## Ag$_2$Ca$_2$Se$_5$Zr [C2/m]
ML-r2SCAN results
phonon free energy F$_{ph}$(50 K): 21.2 meV per atom

## IrRh$_6$Sc$_5$ [Immm]
ML-r2SCAN results
real part of the relative permittivity at 633 nm: -4.6